# Values estimated by a neural network for real and hypothetical materials (not first-principles results)

orthorhombic Y4B9As3Os2 in No. 44
functional: ML-DFT-r2SCAN
C12: 80 GPa

orthorhombic Dy2(SeO3)3 in No. 62
functional: ML-DFT-r2SCAN
energy of the next conduction band above the lowest one: 0.01 eV

tetragonal LaCo9Si2 in No. 141
functional: ML-DFT-r2SCAN
absolute DOS spin polarization at EF: 40.8 %

triclinic Cu3TaSe2S2 in No. 1
functional: ML-DFT-HSE06
n: 2.43

Rb2Ca2UO6 in C2/m
functional: ML-r2SCAN + spin-orbit coupling
spin splitting ΔEVB: 0.00 meV

tetragonal Y3ScAl4Rh2 in No. 123
functional: ML-DFT-r2SCAN
−ε1/ε2 at 633 nm: 0.12

trigonal KGaMo2O8 in No. 164
functional: ML-r2SCAN+U
E(VB) − E(VB−1) in the spin channel of the valence-band maximum: 0.019 eV

MgLaIn2 in P4/mmm
functional: ML-r2SCAN+rVV10
magnetization M: 0.000 Bohr magnetons per atom

triclinic BeFeRuO5 in No. 2
functional: ML-r2SCAN+U shifted to the HSE06 gap
long-wavelength refractive index: 2.76

Sb2O3 in P42/n
functional: ML-r2SCAN+rVV10 shifted to the HSE06 gap
direct-transition absorption onset at α = 10 × 10⁴ cm⁻¹: 4.29 eV

YPt2Be5 in Immm
functional: ML-DFT-r2SCAN
shear wave velocity: 2.51 km s⁻¹

orthorhombic ZrSn2 in No. 62
functional: ML-DFT-r2SCAN
cv at 298 K: 0.220 J/(g K)

monoclinic Mn3Zn6Co5Ni3Rh in No. 5
functional: ML-DFT-r2SCAN
average speed of sound: 3.21 km s⁻¹

(130) orthorhombic KGa2CuS4 surface in No. 36, from the bulk band edges
functional: ML-DFT-r2SCAN
CBM depth below vacuum: 3.06 eV

InSe(0001) [P-6m2] on hexagonal ZnO(0001)A
functional: ML-r2SCAN+rVV10
shortest film–substrate distance: 2.04 Å

rhombohedral Ba4La2Ti4O15 in No. 146
functional: ML-DFT-r2SCAN
cohesive energy of the solid: 6.60 eV per atom

tetragonal BaZrSeS2 in No. 127
functional: ML-r2SCAN + spin-orbit coupling
r2SCAN Eg w/ SOC: 0.59 eV

hexagonal PaCo2Cu9 in No. 194
functional: ML-DFT-r2SCAN
volumetric mass density: 10.0 g/cm^3

monoclinic Ca3ZnSb3 in No. 12
functional: ML-DFT-r2SCAN
interband contribution to ε2 at 3 eV: 15.2

monoclinic CeNiPtW2 in No. 11
functional: ML-DFT-r2SCAN
lowest energy among non-FM spin configurations, referenced to FM: -1 meV per magnetic atom

orthorhombic LaCa2In2Ge in No. 63
functional: ML-DFT-r2SCAN
interband contribution to ε2 at 0.5 eV: 19.0

Bi2O3-PbO-Y2O3 glass (36.6 mol% Bi2O3 and 16 mol% Y2O3, balance PbO)
functional: ML-r2SCAN+rVV10
remark: a learned potential made the glass
mean cation coordination number: 4.68

monoclinic BaMnP2O7 in No. 5
functional: ML-r2SCAN+U and HSE06
maximum squared thickness-shear coupling factor: 6.0 %

Cs2ZrNiSe18 in I41/amd
functional: ML-DFT-r2SCAN
r2SCAN-calculated gap in the absence of spin-orbit effects: 0.95 eV